Surrogate-model predictions for real and hypothetical materials (not first-principles results)

ML-r2SCAN meta-GGA gives HfTaSn4 [I4/mcm, no. 140] a lowest plasma frequency ω_p of 3.42 eV.